These calculated values have been blurred a little, so none is exact

1. monoclinic hafnium oxide, defect pair of Ti on the Hf site and N on the O site: approximate HSE06 hybrid DFT complex binding energy for Fermi level at the conduction band minimum (positive if bound) -0.63 eV